Estimates, from a fitted model

For each compound: ML-estimated band gap [electron-volts]; ML-estimated bulk modulus K [GPa]; ML-estimated atomic volume Ω [Å³ per atom]
CsTlGeS$_4$ | 2.6 17.2 29
HgSc2Se4 | 1.0 69 25
RbGeBr$_{0.12}$Cl$_{2.88}$ | 3.6 12.0 31
Si$_{0.99}$Ge$_{0.01}$O$_2$ | 8.6 40.4 12.9
cubic Yb$_2$Mn$_{1.4}$Sn$_{0.6}$Se$_7$ (Fd$\bar{3}$m) | 0.78 54 25
K$_3$La$_{0.98}$Yb$_{0.02}$P$_2$O$_8$ | 7.6 59 14.8
Cd0.01Ni0.99Cl2 | 3.5 25.8 20
Ce$_{0.64}$Pr$_{1.36}$TeO$_2$ | 2.0 75 21
Fe$_{0.3}$Zn$_{0.7}$S | 2.3 68 19.7
Rb$_3$NbSe$_4$ | 2.5 16.1 36
Gd$_3$Mg$_{0.5}$Si$_{0.7}$Ge$_{0.3}$S$_7$ | 2.8 71 21
K$_{1.7}$Rb$_{0.3}$O | 2.8 32.5 22
Sr$_2$As$_2$H$_{10}$CCl$_2$O$_{11}$ | 5.2 33.6 11.8
HgGaSe$_2$ | 1.3 39.1 26
cubic La$_2$Sr$_{0.04}$Pb$_{1.96}$O$_7$ (Fd$\bar{3}$m) | 2.4 155 14.8
Sr$_{0.75}$Ca$_{0.25}$H$_2$O$_2$ | 6.0 35.1 11.4